tetragonal Nb2WMn [P4/mmm] / ML-r²SCAN / resistivity times mean free path along worst axis: 19.3 ×10⁻¹⁶ Ω m²